Estimates, from a fitted model

Each compound, then its ML-estimated average volume per atom [Å³]
TmGe3Pd: 18.6
TcP3O8: 13.8
TbNO4: 12.2
K0.75Sr0.25: 70
Gd0.94Al0.06FeO3: 11.5
Ba2H2Fe2OF10: 13.0
Ag2SnGe3O9: 13.1
Ir5C4 (I41/a): 11.3